compound	space group	system	functional	remark	result
NiSn2Sb2Rh7	P63/mmc, No. 194	-	ML-r2SCAN	-	shear modulus of elasticity 64 GPa
Cu	Fm-3m, No. 225	Sb at infinite dilution	ML-r2SCAN	-	solution enthalpy referenced to the pure solute element 0.85 eV
interface of InGaAs (In content 43.75%) with ZnCdSe (Zn content 25%), (001) orientation, at the in-plane lattice constant of GaSb	-	-	ML-HSE06+SOC	this method failed a lab check	valence-band edge of the first layer above that of the second layer 0.88 eV
hexagonal TaB2(10-11) on a cubic SiC2N4(110) substrate	-	-	ML-r2SCAN+rVV10	this method failed a lab check	separation work 0.64 J/m2
Cu7TlTe	P4/nmm, No. 129	-	ML-r2SCAN+rVV10	-	E_f 0.02 eV per atom
NbS2/ZrSe3 monolayer junction	-	-	ML-r2SCAN+rVV10	-	unrelaxed W_sep 0.33 J/m2
Rb2AuSbS4	Pbcm	Sb vacancy, in the growth that favours it most	ML-r2SCAN+rVV10 with HSE06 band edges	further charges may be stable	ΔH_f (E_F = E_VBM + E_g/2) 1.62 eV
monolayer SnS on Sb(0001)	-	-	ML-r2SCAN+rVV10	-	unrelaxed W_sep 0.35 J/m2
Cr2Ge	P31m, No. 157	-	ML-r2SCAN	-	Drude plasma energy ħΩ_p 1.89 eV
a-Si0.78Y0.15Nb0.07OxNy (N/(N+O) = 0.16)	-	-	ML-r2SCAN+rVV10	a learned potential made the glass	Young's modulus 92 GPa
Ti-terminated Ti5Si3(0001)/Bi(0001) interface	-	-	ML-r2SCAN+rVV10	this method failed a lab check	ideal work of separation (W_sep) 1.72 J/m2
Ag(110)/PdS2 monolayer junction	-	-	ML-r2SCAN+rVV10	-	unrelaxed W_sep 0.81 J/m2
LaZn5 on InAs(001)	-	-	ML-r2SCAN	-	γ_int -0.08 J/m2
La3BeTiS7	P63, No. 173	(10-11) surface	ML-r2SCAN	-	specific surface energy 0.70 J/m2
amorphous Nb0.9Ti0.1O2.45 deposited on WS2 monolayer	-	-	ML-r2SCAN with hybrid band edges	a learned potential made the glass; this method failed a lab check	electron barrier height -0.08 eV
amorphous HfSiO4 with a crystalline Nb3WC4 overlayer, with 7 O/nm² at the interface	-	-	ML-r2SCAN	a learned potential made the glass	rigid work of separation 1.33 J/m2
RhTe on CdSe(0001)	-	-	ML-r2SCAN	-	γ_int 0.40 J/m2
SrSO4	P42/mcm, No. 132	(102) surface	ML-r2SCAN	-	specific surface energy 0.41 J/m2
BiAlO3	Pm-3m, No. 221	-	ML-r2SCAN	-	high-frequency dielectric constant ε_∞ (r2SCAN) 6.29
amorphous Nb52Bi48 oxide	-	-	ML-r2SCAN	a learned potential made the glass	static relative permittivity ε_r 28.7
CsBS4	P4/ncc, No. 130	-	ML-r2SCAN+rVV10	-	E_f -0.70 eV per atom
a-Ge55Se38Sn7	-	-	ML-r2SCAN+rVV10	a learned potential made the glass	mass density 5.06 g/cm3
Pm-3m PdCu3(110) on P2/c ScNbO4(110)	-	-	ML-r2SCAN+rVV10	this method failed a lab check	separation work 1.21 J/m2
NaMg2BiP	Pbca, No. 61	-	ML-r2SCAN, quasi-harmonic to first order	-	direction-averaged linear expansion coefficient α_L(300 K) computed with the r2SCAN functional 19.0 ×10⁻⁶ K⁻¹